Crystal, Space group, System, Method, Result
Ru2HfGe, P4/mmm, -, ML-r2SCAN, "optical dielectric constant (imaginary part, 633 nm) 19.6"
monoclinic Pb₂AcBr₂F₅, No. 12, -, ML-r2SCAN+rVV10, estimated minimum direct energy gap 3.91 eV
rhombohedral Sr₃Cu₆Sb₃AsP₂, No. 166, -, ML-r2SCAN, elastic anisotropy index Aᵁ 0.95
hexagonal SrIn₄Au, No. 191, -, ML-r2SCAN, maximum ρλ over the transport axes 19.4 ×10⁻¹⁶ Ω m²
Ta2O5, Cm, -, ML-r2SCAN, "largest energy harvesting figure of merit e_31,f²/ε 6.04 GPa"
orthorhombic Nb₃AsCo, No. 63, -, ML-r2SCAN, imaginary dielectric function ε_2 (interband only) at 3 eV 20.1
tetragonal Ba₂Bi₃Ga₄Al, No. 115, -, ML-r2SCAN, imaginary dielectric function ε_2 (interband only) at 1.25 eV 21.9
Hf4PbB7, P-6m2, -, ML-r2SCAN, elastic stiffness constant C44 99.9 GPa
monoclinic Ba₂SrGa₂As₄, No. 12, 300 K, ML-r2SCAN+rVV10, four-phonon scattering as a percentage of all scattering of heat-carrying phonons 6.7
VPd5P, P4/mmm, -, ML-r2SCAN, elastic stiffness constant C66 101.5 GPa
monoclinic CaFeSi₂O₆, No. 14, -, ML-r2SCAN+U shifted to the HSE06 gap, n_∞ 1.73
monoclinic K₂TaBr₄Cl₂, No. 12, -, ML-r2SCAN+rVV10, hole density-of-states effective mass 8.5 mₑ
CuCrSb2, R-3m, -, ML-r2SCAN, lowest free-carrier plasma energy 3.54 eV
ErRhIn, P-62m, -, ML-r2SCAN, imaginary dielectric function ε_2 (interband only) at 5 eV 6.76
trigonal Tc₆Fe₂H, No. 164, -, ML-r2SCAN, density ρ 10.5 g/cc
orthorhombic Cu₃PTe₄, No. 31, -, ML-r2SCAN+rVV10, elastic stiffness constant C33 99 GPa